| crystal | symmetry | theory | density of states at the Fermi level with spin-orbit coupling [per eV per atom] |
|---|---|---|---|
| Ca₂Rh₂Sn | Immm, no. 71 | ML-r2SCAN meta-GGA | 0.575 |